Estimates for ideal, clean interfaces

[ML-predicted r²SCAN+rVV10] cubic Na₂S(111) with an α-GaGeTe(0001) overlayer: interfacial work of separation = 0.22 J m-2